Machine-learning estimates, not calculations

ML-r2SCAN+rVV10 run on monoclinic YTaO₄ (001) with a trigonal BaMg₂P₂ (0001) overlayer finished: work of separation = 0.94 J/m²
ML-r2SCAN+rVV10 run on fluorite-type RaF₂ (111) with a NaTl-type LiGa (111) overlayer (remark: this method failed a lab check: work of separation) finished: work of separation = 1.03 J/m²
ML-r2SCAN+rVV10 run on α-Ti₂Se (110) with a CsCl-type PrHg (110) overlayer finished: work of separation = 2.23 J/m²
ML-r2SCAN+rVV10 run on antifluorite Li₂O (111) with a MAX-phase Ti₂GaN (0001) overlayer (remark: this method failed a lab check: work of separation) finished: work of separation = 0.77 J/m²
ML-r2SCAN+rVV10 run on hexagonal YB₂ (101̄1) with a rhombohedral HgIn (101̄4) overlayer finished: work of separation = 1.83 J/m²
ML-r2SCAN+rVV10 run on Li(110) on Al2SiO5(101) (andalusite structure) (remark: this method failed a lab check: a work of adhesion's change between two substrates) finished: work of separation = 1.59 J/m²
ML-r2SCAN+rVV10 run on P-62m TaN(10-10) on P-3m1 HfTe2(0001) finished: work of separation = 1.36 J/m²
ML-r2SCAN+rVV10 run on P-3m1 SrZn2P2(0001) on R-3 MgPSe3(0001) finished: work of separation = 0.29 J/m²